{"formula": "a-ZrO₂/Ba₃Ni interface, interfacial oxygen 7 nm⁻²", "xc": "ML-DFT-r2SCAN", "remark": "a learned potential made the glass", "unrelaxed interfacial separation energy per unit area [J/m^2]": 2.95}
{"formula": "a-SiO₂/Ta₃Mg interface", "xc": "ML-DFT-r2SCAN", "remark": "a learned potential made the glass", "unrelaxed interfacial separation energy per unit area [J/m^2]": 1.63}